ML-r2SCAN gives amorphous Hf93Si7 oxynitride with 49% N (remark: a learned potential made the glass) a static dielectric constant of 24.
ML-r2SCAN predicts that non-crystalline Ge₁₅Sb₂₇Te₂₇Se₃₁ (remark: a learned potential made the glass) has a static dielectric constant of 29.
ML-r2SCAN predicts that amorphous W28Se60Ga12 (remark: a learned potential made the glass) has a static dielectric constant of 13.
ML-r2SCAN gives amorphous Si79W21 oxide (remark: a learned potential made the glass) a static dielectric constant of 4.8.
ML-r2SCAN gives non-crystalline Si₃₇Se₅₁S₁₂ (remark: a learned potential made the glass) a static dielectric constant of 5.9.
ML-r2SCAN predicts that non-crystalline 77Al₂O₃·12.4SiO₂·10.6ZrO₂ (remark: a learned potential made the glass) has a static dielectric constant of 9.
ML-r2SCAN predicts that non-crystalline Ge₁₃Te₃₁Se₅₆ (remark: a learned potential made the glass) has a static dielectric constant of 15.
ML-r2SCAN predicts that non-crystalline 73TiO₂·27ZrO₂ (remark: a learned potential made the glass) has a static dielectric constant of 29.
ML-r2SCAN gives non-crystalline 72.6TiO₂-27.4Al₂O₃ (mol%) (remark: a learned potential made the glass) a static dielectric constant of 19.
ML-r2SCAN predicts that amorphous Ti32B26Ta23Al19 oxide (remark: a learned potential made the glass) has a static dielectric constant of 13.
ML-r2SCAN predicts that non-crystalline Al₀.₇₈Si₀.₁₅Hf₀.₀₇O₁.₀₇₃N₀.₃₅₈ (remark: a learned potential made the glass) has a static dielectric constant of 9.
ML-r2SCAN predicts that non-crystalline 45.6TiO₂-25.9GeO₂-24.9BaO-3.6Nb₂O₅ (mol%) (remark: a learned potential made the glass) has a static dielectric constant of 16.
ML-r2SCAN gives non-crystalline 81.7SnO₂·7.5In₂O₃·10.8ZnO (remark: a learned potential made the glass) a static dielectric constant of 15.
ML-r2SCAN predicts that non-crystalline 93ZrO₂·7TeO₂ (remark: a learned potential made the glass) has a static dielectric constant of 24.
ML-r2SCAN predicts that non-crystalline 35.2Al₂O₃-33.8MgO-25.4HfO₂-5.6Nb₂O₅ (mol%) (remark: a learned potential made the glass) has a static dielectric constant of 12.
ML-r2SCAN predicts that non-crystalline 38.9Al₂O₃-47.2HfO₂-13.9SiO₂ (mol%) (remark: a learned potential made the glass) has a static dielectric constant of 11.
ML-r2SCAN predicts that non-crystalline Si₀.₅₆Sr₀.₄₄O₀.₄₁₂N₀.₇₆₅ (remark: a learned potential made the glass) has a static dielectric constant of 12.
ML-r2SCAN gives non-crystalline 58.7Ta₂O₅-25.4SiO₂-15.9TiO₂ (mol%) (remark: a learned potential made the glass) a static dielectric constant of 16.
ML-r2SCAN gives non-crystalline 83.7HfO₂-16.3P₂O₅ (mol%) (remark: a learned potential made the glass) a static dielectric constant of 13.
ML-r2SCAN predicts that non-crystalline 56.2In₂O₃-34.3Al₂O₃-9.5GeO₂ (mol%) (remark: a learned potential made the glass) has a static dielectric constant of 13.
ML-r2SCAN predicts that amorphous Si68K32 oxide (remark: a learned potential made the glass) has a static dielectric constant of 5.6.
ML-r2SCAN predicts that non-crystalline 59SnO₂-21.8In₂O₃-12.8SiO₂-6.4Ga₂O₃ (mol%) (remark: a learned potential made the glass) has a static dielectric constant of 14.
ML-r2SCAN predicts that amorphous Ta56P28C11H5 at 2.392 g/cm³ (remark: a learned potential made the glass) has a static dielectric constant of 17.
ML-r2SCAN gives amorphous Si81Sr12Zr7 oxide (remark: a learned potential made the glass) a static dielectric constant of 5.7.
ML-r2SCAN gives non-crystalline 72Ta₂O₅-28Y₂O₃ (mol%) (remark: a learned potential made the glass) a static dielectric constant of 19.
ML-r2SCAN predicts that non-crystalline 32.5Ga₂O₃-26.2B₂O₃-41.3BaO (mol%) (remark: a learned potential made the glass) has a static dielectric constant of 10.
ML-r2SCAN gives amorphous Al72Zr28 oxynitride with 14% N (remark: a learned potential made the glass) a static dielectric constant of 13.
ML-r2SCAN predicts that non-crystalline 71WO₃-11GeO₂-9HfO₂-9SiO₂ (mol%) (remark: a learned potential made the glass) has a static dielectric constant of 9.
ML-r2SCAN gives amorphous Zn52Ni26In22 oxide (remark: a learned potential made the glass) a static dielectric constant of 14.
ML-r2SCAN predicts that amorphous B54P46 oxynitride with 39% N (remark: a learned potential made the glass) has a static dielectric constant of 5.0.
ML-r2SCAN predicts that non-crystalline Hf₀.₇₄La₀.₂₆O₁.₁₃₈N₀.₄₈₈ (remark: a learned potential made the glass) has a static dielectric constant of 23.
ML-r2SCAN gives non-crystalline 71.8TiO₂-16La₂O₃-7.7Nb₂O₅-4.5Al₂O₃ (mol%) (remark: a learned potential made the glass) a static dielectric constant of 26.